Neural-network predictions for real and hypothetical materials (not first-principles results)

ML-r2SCAN+rVV10 with HSE06 band edges run on monoclinic Y₂GeO₅(20-1)/cubic MgS(100) heterojunction finished: valence band offset (Y₂GeO₅ relative to MgS) = -1.97 eV
ML-r²SCAN run on YSe on Si(001), with segregated Sr finished: interfacial energy = 0.24 J m⁻²